According to ML-r2SCAN+rVV10, Li2SrZnAs2 (P-3m1) has a cohesive energy E_c of 3.09 eV atom⁻¹.
According to ML-r2SCAN, Ag1 Sb2 Ti6 (P-62m) has a density of states at the Fermi level of 0.74 per eV per atom.
At the ML-r2SCAN+rVV10 level, SrMnO3 (100) (Pm-3m) deposited on La2O3 (01-11) (P-3m1) shows a dipole-induced potential shift at the interface of 1.58 eV.
According to ML-r2SCAN+rVV10 and r2SCAN, Ca2 Cl5 Li1 (P-1) has a wavenumber ν̃ of the most intense IR line of 282 1/cm.
At the ML-r2SCAN+rVV10 with HSE06 band edges level, R-3m Sb(0001) on Cm AlGa3N4(010) [wurtzite (11-20)] (remark: this method failed a lab check) shows a Φ_Bp of 2.08 eV.
According to ML-r2SCAN, La5Ge2Bi2 (Cmce) has a best-axis ρλ of 39.0 ×10⁻¹⁶ Ω m².
At the ML-r2SCAN+U level, Cu1 K2 Mn1 O4 (P2/m) shows a vibrational contribution to the free energy at 200 K of 46.0 meV per atom.
According to ML-r2SCAN+rVV10, Fm-3m Au(111) on P63/mmc Ru(0001) has a work function difference (film minus the substrate) of 0.12 eV.